Machine-learning estimates, not calculations

Q: What does estimated HSE06 give for tellurium replacing a carbon atom next to a C_i interstitial in 4H-SiC (remark: shallow levels aren't counted)?
A: The transition level above valence band (+2/0) is 1.29 eV.

Task: estimate the ML-predicted HSE06 result for a nearest-neighbor pair of a C_i interstitial and a W_Hf substitution in monoclinic HfO2 (P21/c) (remark: shallow levels aren't counted).
Answer: transition level for +5/+4 relative to the VBM 2.16 eV

Task: estimate the estimated HSE06 result for C on the O sublattice next to Sn substituting for Al in α-Al2O3 (R-3c) (remark: shallow levels aren't counted).
Answer: -1/-3 ionization level above the VBM 7.14 eV

Task: estimate the ML-estimated HSE06 result for a complex of silver substituting for silicon and gallium in place of one silicon atom in silicon (remark: shallow levels aren't counted).
Answer: 0/-1 level relative to the VBM 0.66 eV